Within ML-r2SCAN meta-GGA, SrAl₆Ga₂FeCu₂ (space group Pmm2) is found to have a predicted energy gap including spin-orbit interaction of 0.00 eV. Ta₃AlC₂(0001) (P6₃/mmc) grown on GeTe(112̄0) (R3m) was studied in ML-r2SCAN+rVV10, where its d_min (film–substrate) equals 2.59 Å. LaScGe2 (space group Cmcm) was studied in ML-r2SCAN meta-GGA, where its F_vib(298 K) equals -30 meV atom⁻¹. A neutral Pd vacancy in Pd3Mo2Al18 (space group Fd-3m) (Pd-rich) was studied in ML-r2SCAN meta-GGA, where its ΔM_tot equals 0.00 μB.